Rough figures, taken from calculations and perturbed at random

approximate HSE06 hybrid DFT predicts that the V_C–P_C complex in 4H-carborundum has a charge-state transition level (+3/+2) referenced to the VBM of 1.19 eV.

approximate HSE06 hybrid DFT gives the Sc_Ga–Ca_Ga complex in wurtzite gallium mononitride a charge-state transition level (+1/0) referenced to the VBM of 0.12 eV.

approximate HSE06 hybrid DFT gives diffusion of interstitial C in rhombohedral lanthanum aluminium oxide (charge state -2) a 3D migration barrier of 2.25 eV.

approximate r2SCAN meta-GGA gives diffusion of interstitial Zn in wurtzite aluminium nitride (charge state 0) a migration energy for two-dimensional diffusion in the (0 0 1) plane of 0.02 eV.

approximate HSE06 hybrid DFT gives S on O's site next to W on Hf's site in monoclinic HfO2 (space group P21/c) (remark: a level of S_O–W_Hf may be missing) a charge-state transition level (+2/+1) under the CBM of 2.6 eV.

approximate HSE06 hybrid DFT gives the V_O–In_Sn complex in tetragonal tin(II) oxide a binding energy for p-type limit, E_F = E_v (positive means attraction) of 0.79 eV.

approximate HSE06 hybrid DFT gives the Ga_Cd–Cl_Te complex in zinc-blende cadmium(II) telluride a binding energy for n-type limit, E_F = E_c (positive means attraction) of 0.81 eV.

approximate HSE06 hybrid DFT gives the N_O–Hf_Ga complex in monoclinic gallium sesquioxide a charge-state transition level (+3/+2) under the CBM of 3.48 eV.